Compound	Symmetry	Functional	Density ρ [g/cm^3]
tetragonal Pd4LaBa2Ho	No. 99	ML-DFT (r2SCAN)	7.91
Gd2GeO6	P321	ML-DFT (r2SCAN)	7.08
cubic CoRuLiH6	No. 216	ML-DFT (r2SCAN)	4.63
orthorhombic Ru4NiV3	No. 63	ML-DFT (r2SCAN)	9.8